Machine-learning estimates, not calculations

ML-r2SCAN+rVV10 run on tantalum monoboride (010) on top of yttrium pyrogermanate (001) (remark: this method failed a lab check: work of separation) finished: interface separation energy = 2.7 J m⁻²
ML-r2SCAN+rVV10 run on YCo5 (10-10) on top of dinickel boride (101) finished: interface separation energy = 4 J m⁻²
ML-r2SCAN+rVV10 run on CsS (011) on top of Gd3NbO7 (111) finished: interface separation energy = 1.09 J m⁻²
ML-r2SCAN+rVV10 run on titanium (10-10) on top of Ag3Sn (021) finished: interface separation energy = 3.3 J m⁻²
ML-r2SCAN+rVV10 run on titanium monosilicide (110) on top of thulium oxyiodide (001) (remark: this method failed a lab check: work of separation) finished: interface separation energy = 0.39 J m⁻²
ML-r2SCAN+rVV10 run on strontium orthotitanate (001) on top of CuPN2 (101) finished: interface separation energy = 1.48 J m⁻²
ML-r2SCAN+rVV10 run on tin (100) on top of sodium iodide (100) (remark: this method failed a lab check: work of separation) finished: interface separation energy = 0.26 J m⁻²
ML-r2SCAN+rVV10 run on niobium gallium carbide (0001) on top of indium phosphide (111)A (remark: this method failed a lab check: work of separation) finished: interface separation energy = 3.15 J m⁻²
ML-r2SCAN+rVV10 run on Hf3Te2 (001) on top of barium hexafluorogermanate (10-10) (remark: this method failed a lab check: work of separation) finished: interface separation energy = 0.21 J m⁻²
ML-r2SCAN+rVV10 run on chromium aluminum carbide (0001) on top of Nb2AlC (0001) finished: interface separation energy = 5.7 J m⁻²
ML-r2SCAN+rVV10 run on LaRh (111) on top of CoPt (100) finished: interface separation energy = 3.47 J m⁻²
ML-r2SCAN+rVV10 run on nickel antimonide (10-11) on top of trivanadium silicide (110) finished: interface separation energy = 4.12 J m⁻²
ML-r2SCAN+rVV10 run on P4/nmm CaHBr(001) on Pnnm InS(010) finished: interface separation energy = 0.3 J m⁻²
ML-r2SCAN+rVV10 run on P4/mmm TiAl(110) on R-3m CuAlO2(01-12) (remark: this method failed a lab check: work of separation) finished: interface separation energy = 1.64 J m⁻²
ML-r2SCAN+rVV10 run on I4/mmm NbGa3(101) on P4/nmm SnO(001) (remark: this method failed a lab check: work of separation) finished: interface separation energy = 0.97 J m⁻²
ML-r2SCAN+rVV10 run on Ti2GaC (0001) on top of copper zinc germanium selenide (101) (remark: this method failed a lab check: work of separation) finished: interface separation energy = 3.51 J m⁻²
ML-r2SCAN+rVV10 run on Fm-3m HoTe(100) on P63/mmc MnSb(10-10) finished: interface separation energy = 0.95 J m⁻²
ML-r2SCAN+rVV10 run on TmAu (111) on top of indium (110) finished: interface separation energy = 2.05 J m⁻²
ML-r2SCAN+rVV10 run on iron(II,III) oxide (100) on top of bismuth disulfide (10-1) (remark: this method failed a lab check: work of separation) finished: interface separation energy = 1.07 J m⁻²
ML-r2SCAN+rVV10 run on calcium hydride chloride (001) on top of tetracalcium trialuminate (100) finished: interface separation energy = 0.52 J m⁻²
ML-r2SCAN+rVV10 run on I41md TaP(101) on Fd-3m NdMg2(110) finished: interface separation energy = 2.85 J m⁻²
ML-r2SCAN+rVV10 run on tantalum hemicarbide (0001) on top of 4H silicon carbide (0001)B (remark: this method failed a lab check: work of separation) finished: interface separation energy = 5.65 J m⁻²
ML-r2SCAN+rVV10 run on NbRu (110) on top of AlO2H (100) (remark: this method failed a lab check: work of separation) finished: interface separation energy = 1.21 J m⁻²
ML-r2SCAN+rVV10 run on tantalum hemicarbide (0001) on top of iridium monosilicide (101) finished: interface separation energy = 4.98 J m⁻²
ML-r2SCAN+rVV10 run on tetragonal yttrium disilicide (103) on top of iridium (110) finished: interface separation energy = 4.58 J m⁻²
ML-r2SCAN+rVV10 run on PtCoO2 (0001) on top of Mo3Ge (111) finished: interface separation energy = 5.7 J m⁻²
ML-r2SCAN+rVV10 run on LaRh (010) on top of cubic cadmium sulfide (110) (remark: this method failed a lab check: work of separation) finished: interface separation energy = 1.33 J m⁻²
ML-r2SCAN+rVV10 run on bismuth (0001)/MnP-structured nickel germanide (111) interface (remark: this method has passed no lab check, and failed one on pairs that react) finished: work of interfacial separation per unit area = 0.85 J m⁻²
ML-r2SCAN+rVV10 run on Fm-3m ThSe(100) on Fm-3m NdN(100) (remark: this method failed a lab check: work of separation) finished: interface separation energy = 0.94 J m⁻²
ML-r2SCAN+rVV10 run on Zr2Se (100) on top of PdCu3 (110) finished: interface separation energy = 2.4 J m⁻²
ML-r2SCAN+rVV10 run on aluminum (111) on top of molybdenum diphosphide (111) finished: interface separation energy = 2.1 J m⁻²
ML-r2SCAN+rVV10 run on hexagonal cobalt (10-10) on top of aluminum phosphide (110) (remark: this method failed a lab check: work of separation) finished: interface separation energy = 2.34 J m⁻²